Au(111)/ML ZrS2 contact
functional: ML-r2SCAN+rVV10 with HSE06 band edges
remark: this method failed a lab check
electron barrier height: 0.3 eV

BaZn(CO3)F2 [No. 176], N on the O site
functional: ML-r2SCAN with HSE06 band edges
remark: further charges may be stable
trap level E_t − E_v (0/-1): 2.9 eV

33.1In2O3-31.7ZnO-24.5SnO2-10.8Ga2O3 glass (mol%)
functional: ML-r2SCAN+rVV10
remark: a learned potential made the glass
E: 110 GPa

Tm2GeTe4 (1 1 1) [No. 227]
functional: ML-r2SCAN meta-GGA
CO adsorption energy (r2SCAN): -0.8 eV